| formula | symmetry | case | functional | remark | result |
|---|---|---|---|---|---|
| Cr2Te5Pt15I2 | P-1 | - | ML-r²SCAN+U+rVV10 | without LO-TO splitting | ω_max(Γ) 232 cm⁻¹ |
| ZnYGaS₄ | I-4, No. 82 | - | ML-r²SCAN, quasi-harmonic to first order | - | r²SCAN orientation-averaged coefficient of linear thermal expansion at 300 K 7.9 ppm/°C |
| amorphous As41Ge17Sb17S25 | - | - | ML-r²SCAN+D3 | a learned potential made the glass | estimated bandgap without tail states 1.29 eV |
| La₂RuIn₈ | P4/mmm, No. 123 | - | ML-DFT-r2SCAN | - | electrical resistivity at 300 K 23.3 μΩ-cm |
| PbReO₄F | C2/m, No. 12 | - | ML-r²SCAN+rVV10 | - | formation enthalpy -1.89 eV per atom |
| CdSc₆O₄ | Cmcm, No. 63 | - | ML-DFT-r2SCAN | - | formation enthalpy -2.37 eV per atom |
| Ca₃CdO₄ | P321, No. 150 | V_O | ML-DD-RSH-CAM | further charges may be stable | acceptor ionization energy (0/-1) 5.11 eV |
| 1L-GaS/VS₂ | - | - | ML-r²SCAN+rVV10 | - | rigid work of separation 0.26 J/m² |
| Cu₂ScIn | Fm-3m, No. 225 | interstitial Cu diffusion, path: the easiest | ML-r²SCAN on a learned potential's paths | - | E_mig 0.04 eV |
| Sn₂GeO₆ | P31c, No. 159 | - | ML-DFT-r2SCAN | - | formation enthalpy -1.75 eV per atom |
| GaAlO₃ | Pna2₁, No. 33 | Si_Al | ML-DFT-HSE06 | further charges may be stable | (+1/0) defect level above the top of the valence band 5.28 eV |
| MgY/O-terminated diamond(100) metal-semiconductor junction | - | - | ML-r²SCAN with HSE06 band edges | this method failed a lab check | Ec − EF at the interface 4.08 eV |
| (331) Sr₂AuP surface | Fm-3m, No. 225 | - | ML-DFT-r2SCAN | - | E_surf 0.64 J/m² |
| (100) α-Li₂MnSnS₄ surface | - | - | an ML model of the study of adsorption in HSE06+D4 (starting from r²SCAN's structures) | - | energy change on nitrogen adsorption using the HSE06 hybrid functional with Grimme's D4 dispersion 2.04 eV |
| CsBiTe₂ | R-3m, No. 166 | - | ML-r²SCAN+rVV10 | - | electron effective mass 0.205 m₀ |
| crystalline TiAlN₂ gate electrode on amorphous ZrO₂, with 4.5 O/nm² at the interface | - | - | ML-DFT-r2SCAN | a learned potential made the glass | unrelaxed work of adhesion 5.52 J/m² |
| Cu₂ZnSiTe₄ | I-42m, No. 121 | - | ML-r²SCAN and r²SCAN+rVV10 | - | static dielectric constant κ 12.5 |
| LaGaₓY₁₋ₓO₃ (x = 0.5)/BaZrO₃ heterojunction on BaSnO₃(001) | - | - | an ML model of a dielectric-dependent hybrid + SOC | this method failed a lab check | ΔEv (LaGa₀.₅Y₀.₅O₃ relative to BaZrO₃) 0.33 eV |
| Rb2Cs3TcO6 | P1 | - | ML-DFT-r2SCAN | - | effective mass of holes 11.7 m₀ |
| InP/Zn₀.₃₇₅Mg₀.₆₂₅Se₀.₇₅Te₀.₂₅ heterojunction on GaSb(110) | - | - | ML-HSE06 + SOC | this method failed a lab check | ΔEc (Zn₀.₃₇₅Mg₀.₆₂₅Se₀.₇₅Te₀.₂₅ relative to InP) 0.76 eV |
| C₁₈H₁₄F₄As₂O₂ | P-1, No. 2 | - | ML-r²SCAN+rVV10 | - | electron effective mass 4.9 m₀ |
| Ga₂TeS₂ | I4₁md, No. 109 | V_S | ML-r²SCAN+rVV10 with HSE06 band edges | further charges may be stable | acceptor ionization energy (0/-1) 1.97 eV |
| monoclinic SrGa₄O₇(110)/cubic La₂O₃(110) heterojunction, coincidence cell 2 | - | - | ML-r²SCAN+rVV10 with HSE06 band edges | - | ΔEv (SrGa₄O₇ relative to La₂O₃) -0.59 eV |
| a-La₁₉.₂Si₁₂.₁Mg₇.₈O₆₀.₉ | - | - | an ML model of a learned potential | - | mass density 4.81 g/cc |